These calculated values have been blurred a little, so none is exact

The W-Al pair (WHf–AlHf) in monoclinic HfZrO$_{4}$ (Pc, monoclinic) (ordered mixed crystal) was studied in approximate DFT-HSE06, where its (−/2−) thermodynamic transition level below the conduction band edge equals 0.95 eV.